Estimates, from a fitted model

compound | ML-estimated Debye θ [K]
CsMn2Se2 is 179
P213 OsGa is 348
Eu3InSi3Pd3 is 223
Ho2Pd2O7 is 445
Li6Nb3Cr is 287
Ti0.8Ta0.2 is 228
Pb0.55Sn0.7Se0.3Te0.45 is 161
Pd8Cu5 is 295
YNi3B2 is 546
NiBi2W is 166
GaAgHgS3 is 205
BiCo2 is 225
RuP2O is 431
Ti6FeRu5 is 481
PCuS2 (R3m, #160) is 317
MgTiNi2 is 375